At the ML-r2SCAN on a learned potential's paths level, V(O) migration in Ba8 Ge1 O24 Ti7 [I4mm, No. 107] (ion charge: -2, path: the easiest) shows an Em of 0.70 eV. At the ML-r2SCAN on a learned potential's paths level, V(La) migration in As1 La1 Nb1 O8 Sr1 [I-4, No. 82] (path: the easiest) shows an Em of 2.36 eV.